Task: estimate the ML-DFT (r2SCAN) result for monoclinic GaMg4AsTe2 in P2/m, monoclinic.
Answer: estimated E_gap 0.06 eV

Q: What does ML-r²SCAN+U give for rhombohedral SnV7B8O24 in R-3, rhombohedral?
A: The estimated E_gap is 0.08 eV.

Q: What does ML-DFT (r2SCAN) give for monoclinic W2TiY2 in P21/m, monoclinic?
A: The estimated E_gap is 0.00 eV.

Q: What does ML-DFT (r2SCAN) give for SrAs6P6Ru4 in P-6m2?
A: The estimated E_gap is 0.00 eV.

Task: estimate the ML-DFT (r2SCAN) result for hexagonal AlB4 in P63/mmc, hexagonal.
Answer: estimated E_gap 0.00 eV

Q: What does ML-r²SCAN+rVV10 give for Sr4Se3S in Cmmm?
A: The estimated E_gap is 2.59 eV.

Task: estimate the ML-DFT (r2SCAN) result for cubic WPd2Ir2NbMg2 in F-43m, cubic.
Answer: estimated E_gap 0.00 eV

Q: What does ML-r²SCAN+U+rVV10 give for rhombohedral Ni2NaGe2AsO9 in R-3, rhombohedral?
A: The estimated E_gap is 3.36 eV.

Task: estimate the ML-r²SCAN+rVV10 result for monoclinic C10H5Cl4NS2 in P21, monoclinic.
Answer: estimated E_gap 2.83 eV

Q: What does ML-DFT (r2SCAN) give for hexagonal GaMg6Ge in P-6m2, hexagonal?
A: The estimated E_gap is 0.00 eV.

Q: What does ML-DFT (PBEsol) give for rhombohedral TiHf31N32 in R3m, rhombohedral?
A: The estimated E_gap is 0.00 eV.

Q: What does ML-DFT (r2SCAN) give for hexagonal Ga4Sc8Si5Ge5 in P-6m2, hexagonal?
A: The estimated E_gap is 0.00 eV.

Task: estimate the ML-r²SCAN+rVV10 result for orthorhombic Zr12LiGe12S8Te4 in Cmmm, orthorhombic.
Answer: estimated E_gap 0.00 eV

Q: What does ML-DFT (r2SCAN) give for tetragonal TeSeO4 in P42/n, tetragonal?
A: The estimated E_gap is 3.64 eV.

Q: What does ML-DFT (r2SCAN) give for orthorhombic TiHf5P2 in Pmma, orthorhombic?
A: The estimated E_gap is 0.00 eV.

Task: estimate the ML-DFT (r2SCAN) result for tetragonal TmSb3Te2Pd12 in P-4m2, tetragonal (remark: 4f levels left out).
Answer: estimated E_gap 0.00 eV